ML estimates for materials that may not exist

Task: estimate the ML model of the study of adsorption in HSE06 (starting from r²SCAN's structures) result for the (20-1) surface of Cr4FeF8 in C2/m.
Answer: adsorption energy of H by HSE06 0.2 eV

Q: What does ML-RPBE give for the (001) surface of Ti4VS8 in C2/m?
A: The adsorption energy of H by RPBE is 0.2 eV.

Q: What does ML-RPBE give for monoclinic Ca2Pd6Ge(001) in C2/m?
A: The adsorption energy of CO by RPBE is -1.6 eV.

Q: What does an ML model of the study of adsorption in HSE06 (starting from r²SCAN's structures) give for orthorhombic Ni3CuN(041) in Cmcm?
A: The adsorption energy of OH by HSE06 is -0.2 eV.

Q: What does ML-r²SCAN give for the (20-1) surface of Y2ZrN3 in C2/m?
A: The adsorption energy of H by r2SCAN is -0.3 eV.

Task: estimate the ML-RPBE result for the (123) surface of MnFe2B4 in Immm.
Answer: adsorption energy of N by RPBE -0.2 eV

Q: What does ML-RPBE give for orthorhombic Zr2Sc5Ti4Al5(130) in Cmm2?
A: The adsorption energy of OH by RPBE is -2.4 eV.

Q: What does an ML model of the study of adsorption in HSE06+D4 (starting from r²SCAN's structures) give for hexagonal CsTbO2(0001) in P63/mmc?
A: The adsorption energy of OH by HSE06+D4 is 0.2 eV.

Task: estimate the ML-RPBE result for hexagonal BaAu2(10-11) in P6/mmm.
Answer: adsorption energy of N by RPBE 2.0 eV

Task: estimate the ML-r²SCAN result for tetragonal Cu15AgIn4(001) in P4/mmm.
Answer: adsorption energy of CO by r2SCAN -0.7 eV

Task: estimate the ML model of the study of adsorption in HSE06 (starting from r²SCAN's structures) result for trigonal SrScGa2Al2(10-13) in P-3m1.
Answer: adsorption energy of S by HSE06 -2.5 eV

Task: estimate the ML-r²SCAN result for the (122) surface of Bi17Ir3Pt in Pmm2.
Answer: adsorption energy of S by r2SCAN -0.7 eV

Q: What does ML-BEEF-vdW, on RPBE's structures give for orthorhombic ordered Hf0.25Zr0.75Co(100) in Pmmm?
A: The adsorption energy of H by BEEF-vdW is -0.8 eV.

Q: What does ML-r²SCAN give for orthorhombic Sr3Pd4Bi4(110) in Immm?
A: The adsorption energy of CO by r2SCAN is -1.1 eV.

Task: estimate the ML model of the study of adsorption in HSE06 (starting from r²SCAN's structures) result for tetragonal Cs2NiO2(107) in I4/mmm.
Answer: adsorption energy of H by HSE06 -0.4 eV

Q: What does ML-RPBE give for tetragonal TaLaO4(101) in I41/amd?
A: The adsorption energy of N by RPBE is 2.8 eV.

Q: What does ML-r²SCAN give for trigonal Ti2Os3Al(01-12) in P-3m1?
A: The adsorption energy of N by r2SCAN is -1.9 eV.

Task: estimate the ML model of the study of adsorption in HSE06+D4 (starting from r²SCAN+rVV10's structures) result for rhombohedral Be5PoTe4(10-17) in R3m.
Answer: adsorption energy of S by HSE06+D4 -0.2 eV

Q: What does an ML model of the study of adsorption in HSE06 (starting from r²SCAN's structures) give for cubic PdSi(100) in P213?
A: The adsorption energy of CO by HSE06 is -0.4 eV.

Task: estimate the ML-r²SCAN result for cubic LaTl3(111) in Pm-3m.
Answer: adsorption energy of H2O by r2SCAN -0.7 eV

Q: What does ML-RPBE give for orthorhombic LaIrIn4(001) in Pmma?
A: The adsorption energy of C by RPBE is 2.8 eV.

Q: What does ML-RPBE give for trigonal V2Co7Si3(11-20) in P-3m1?
A: The adsorption energy of N by RPBE is -1.3 eV.

Q: What does ML-r²SCAN give for the (10-1) surface of Sn3Sb5Mo2Ir5 in Cm?
A: The adsorption energy of O by r2SCAN is 0.2 eV.

Q: What does ML-BEEF-vdW, on RPBE's structures give for tetragonal Ba5Sr4(114) in I4/mmm?
A: The adsorption energy of H by BEEF-vdW is -0.6 eV.